monoclinic K2HgTeSe (P21/m, monoclinic)
functional: ML-r²SCAN+rVV10
distance to the next conduction band: 0.56 eV

TlTaBr6 (C2/m)
functional: ML-r²SCAN+rVV10
distance to the next conduction band: 0.35 eV

orthorhombic Li2Na2GeTe4 (Fmm2, orthorhombic)
functional: ML-r²SCAN+rVV10
distance to the next conduction band: 2.17 eV

rhombohedral K7NiY2B15O30 (R32, rhombohedral)
functional: ML-r2SCAN
distance to the next conduction band: 0.19 eV

tetragonal K5ErMo4O16 (potassium erbium molybdenum oxide) (I41/a, tetragonal)
functional: ML-r2SCAN
distance to the next conduction band: 0.01 eV

ZrW2O8 (P-3m1)
functional: ML-r²SCAN+rVV10
distance to the next conduction band: 0.07 eV

orthorhombic Li2Ba(SO4)2 (Pmc21, orthorhombic)
functional: ML-r2SCAN
distance to the next conduction band: 0.51 eV

tetragonal RbNaGeI2Br2 (I41/a, tetragonal)
functional: ML-r²SCAN+rVV10
distance to the next conduction band: 0.13 eV

monoclinic CaInH5 (calcium indium hydride) (P21/c, monoclinic)
functional: ML-r2SCAN
distance to the next conduction band: 0.20 eV

orthorhombic BaCaAl4O8 (barium calcium aluminum oxide) (Imm2, orthorhombic)
functional: ML-r2SCAN
distance to the next conduction band: 1.68 eV

TeMoO4 (C2/c)
functional: ML-r²SCAN+rVV10
distance to the next conduction band: 0.19 eV

monoclinic Y2Ag2Se3Te (Cm, monoclinic)
functional: ML-r2SCAN
distance to the next conduction band: 0.28 eV

Cs2CdPH (P21/m)
functional: ML-r²SCAN+rVV10
distance to the next conduction band: 0.16 eV

monoclinic K4Rb2U3Pb6Se18 (C2/m, monoclinic)
functional: ML-r²SCAN+rVV10
distance to the next conduction band: 0.06 eV

triclinic C16H12CoN8 (P-1, triclinic)
functional: ML-r²SCAN+rVV10
distance to the next conduction band: 0.57 eV

rhombohedral AlIrF6 (aluminum iridium fluoride) (R-3, rhombohedral)
functional: ML-r2SCAN
distance to the next conduction band: 0.13 eV

RbCaIrBr6 (P312)
functional: ML-r²SCAN+rVV10
distance to the next conduction band: 0.07 eV

trigonal Bi2Ge2S7 (P3, trigonal)
functional: ML-r²SCAN+rVV10
distance to the next conduction band: 0.28 eV

Ag2SiO3 (P21/c)
functional: ML-r2SCAN
distance to the next conduction band: 1.21 eV

orthorhombic RbMgAlAs2 (rubidium magnesium aluminum arsenide) (Cmme, orthorhombic)
functional: ML-r²SCAN+rVV10
distance to the next conduction band: 0.24 eV

hexagonal Ga3GeSe3S (P63mc, hexagonal)
functional: ML-r²SCAN+rVV10
distance to the next conduction band: 0.01 eV

monoclinic Sr3NpPbSe2F9 (C2/m, monoclinic)
functional: ML-r2SCAN
distance to the next conduction band: 0.23 eV

orthorhombic LaBiO8 (lanthanum bismuth oxide) (Pmmm, orthorhombic)
functional: ML-r²SCAN+rVV10
distance to the next conduction band: 0.15 eV

rhombohedral Ag2SeCl6 (R-3, rhombohedral)
functional: ML-r²SCAN+rVV10
distance to the next conduction band: 0.09 eV

triclinic C2H12Cl2N8O10Sr (P-1, triclinic)
functional: ML-r²SCAN+rVV10
distance to the next conduction band: 0.18 eV

orthorhombic Rb6Sr3Zr3Se4S8 (C2221, orthorhombic)
functional: ML-r²SCAN+rVV10
distance to the next conduction band: 0.05 eV

orthorhombic MgCuAl2GeAs3S2 (C222, orthorhombic)
functional: ML-r2SCAN
distance to the next conduction band: 0.27 eV

trigonal TlCdFeBr6 (thallium cadmium iron bromide) (P312, trigonal)
functional: ML-r²SCAN+rVV10
distance to the next conduction band: 0.05 eV

monoclinic CsGaSe2 (cesium gallium selenide) (C2/c, monoclinic)
functional: ML-r²SCAN+rVV10
distance to the next conduction band: 0.27 eV

Li2(HF)4(HF2)F (P21/c)
functional: ML-r2SCAN
distance to the next conduction band: 1.42 eV

rhombohedral RbGa3Cr2O8(OH)6 (R-3m, rhombohedral)
functional: ML-r2SCAN
distance to the next conduction band: 0.00 eV

Hf6Mg6S3N10 (R-3m)
functional: ML-r2SCAN
distance to the next conduction band: 0.23 eV